* Sc2Sb (C2/m): ML-r²SCAN K/G 1.63
* Na2MgBr4 (Pbam), at 300 K: ML-r²SCAN wave-like tunneling share of κ_L in percent 27.6
* CrNiRhPt (Pmmm): ML-r²SCAN magnetization 0.343 T
* ArMg6Zn3As6 (Pnma): ML-r2SCAN+rVV10 modulus of elasticity in tension 81 GPa
* Ta2V3Ge (Cmcm): ML-r²SCAN interband ε_2 at 0.75 eV 55
* Y2BePd2Rh2Se7 (Cmcm): ML-r²SCAN elastic stiffness C33 126 GPa
* Ca2RhCu3Ge4 (P-4m2): ML-r²SCAN 633 nm reflectance 69.6 %
* RaNiFeF7 (Cc): ML-r2SCAN+U and HSE06 IR intensity of the most intense mode 378 km/mol